Predictions of a model fitted to DFT for known or invented materials (not calculations).

Sr9Pu3Ge3As4O34 in P212121 was studied in ML-DFT-r2SCAN, where its saturation magnetization equals 0.103 T.
Within ML-r²SCAN+U, Ra$_{4}$Pu$_{2}$Mg$_{4}$Zr$_{2}$AlO$_{20}$ in P1, #1 is found to have a saturation magnetization of 0.067 T.
the ruthenium beryllium antimonide RuBe$_{4}$Sb$_{4}$ in P4/mcc, #124 was studied in ML-DFT-r2SCAN, where its saturation magnetization equals 0.010 T.
the nickel palladium bismuth selenide NiPd$_{6}$Bi$_{4}$Se$_{4}$ in P3m1, #156 was studied in ML-DFT-r2SCAN, where its saturation magnetization equals 0.020 T.
Mn2CrNbO6 in R-3 was studied in ML-r²SCAN+U, where its saturation magnetization equals 0.020 T.
KCd$_{4}$GdTh$_{6}$Cl$_{36}$ in P1, #1 was studied in ML-r²SCAN+rVV10, where its saturation magnetization equals 0.069 T.
Within ML-r²SCAN+U, the calcium manganese oxide Ca$_{4}$MnO$_{5}$ in P$\bar{3}$m1, #164 is found to have a saturation magnetization of 0.000 T.
Rb2RuBr6 in Fm-3m was studied in ML-r²SCAN+rVV10, where its saturation magnetization equals 0.072 T.